Predictions of a model fitted to DFT for materials that may not exist:

crystal & symmetry & case & theory & remark & result \\
\hline
KNa3Sc4Si4O16 & P21 & - & ML-HSE06 & - & estimated electronic band gap 6.4 eV \\
Ti6Fe5In2 & I-4m2 & (116) surface & ML-r²SCAN & - & electron work function 4.0 eV \\
amorphous S41As13Se46 & - & - & ML-HSE06 & a learned potential made the glass & estimated band gap excluding tail states 2.5 eV \\
MgAl2O4 & Fd-3m & (100) surface & an ML model of the study of adsorption in HSE06 (starting from r2SCAN's structures) & - & adsorption energy E$_{ads}$ of OH calculated with the HSE06 hybrid functional 1.5 eV \\
monoclinic Cu$_3$GeO$_{10}$As$_2$ & P2$_1$/m, No. 11 & neutral missing Cu atom (v$_\text{Cu}$), Cu-rich limit & ML-r²SCAN & - & formation energy E$_f$ 3.7 eV \\
CaGeN2 & I-42d & neutral Ca vacancy, Ca-rich & ML-r²SCAN & - & formation energy E$_f$ 6.2 eV \\
orthorhombic SnS & Pnma, No. 62 & substitutional Cl on the S site (Cl$_\text{S}$), growth conditions giving the lowest defect formation energy & ML-r2SCAN+rVV10 with HSE06 band edges & further charges may be stable & defect formation energy at mid-gap 0.4 eV \\
monoclinic Al$_3$CuPt & P2$_1$/m, No. 11 & - & ML-r²SCAN & - & ΔE$_f$ -0.6 eV atom⁻¹ \\
tetragonal Ru$_4$Ni$_6$Ga$_3$Sc$_{13}$ & I4mm, No. 107 & - & ML-r²SCAN & - & shear modulus of elasticity 56 GPa \\
monolayer ZrS3 on Sb(01-12) & - & - & ML-r2SCAN+rVV10 & - & unrelaxed work of separation W$_{sep}$ 0.3 J m⁻² \\
junction between GaSb$_{0.875}$As$_{0.125}$ and Ga$_{0.4375}$In$_{0.5625}$Sb, strained to Al$_{0.25}$Ga$_{0.75}$Sb (001) & - & - & ML-HSE06+SOC & this method failed a lab check & CBO (In$_{0.5625}$Ga$_{0.4375}$Sb − GaAs$_{0.125}$Sb$_{0.875}$) 0.0 eV \\
trigonal Pd$_{10}$Cr$_2$Al$_5$TiSc$_6$ & P$\bar{3}$m1, No. 164 & - & ML-r²SCAN & - & plasma energy ħω_p 2.8 eV \\